Learned estimates of DFT results for possibly hypothetical materials (not calculations):

According to ML-r²SCAN, GaAs(001) covered by CoAl has an interface energy of 1.45 J/m². According to ML-r²SCAN, GaN(0001) covered by Pd3Pb has an interface energy of 1.16 J/m². According to ML-r²SCAN, β-Ga2O3(100) covered by WIr has an interface energy of 2.39 J/m². According to ML-r²SCAN, AlSb(001) covered by ZrOs has an interface energy of 0.75 J/m². According to ML-r²SCAN, ZnSe(001) covered by TiIr has an interface energy of 0.60 J/m². According to ML-r²SCAN, AlP(001) covered by NiP3 has an interface energy of 0.98 J/m². At the ML-r²SCAN level, YSb on GaN(10-10) shows an interface energy of 0.85 J/m². At the ML-r²SCAN level, YCu2 on 3C-SiC(001) shows an interface energy of 1.38 J/m². According to ML-r²SCAN, Zr2Pd on Cd2SeTe(001) has an interface energy of -0.28 J/m². At the ML-r²SCAN level, InGaP2(110) covered by CrB2 shows an interface energy of 1.61 J/m². At the ML-r²SCAN level, BeTe(001) covered by Mo3Ga shows an interface energy of 1.70 J/m². According to ML-r²SCAN, CdZnTe2(110) covered by HfOs has an interface energy of 1.00 J/m². According to ML-r²SCAN, AlN(000-1) covered by Au5Sn has an interface energy of 1.33 J/m². At the ML-r²SCAN level, Zr5Si3 on GaN(10-10) shows an interface energy of 0.70 J/m². According to ML-r²SCAN, CrSi on BAs(110) has an interface energy of 1.89 J/m². According to ML-r²SCAN, NbCo2Ga on AlSb(001) has an interface energy of 1.49 J/m².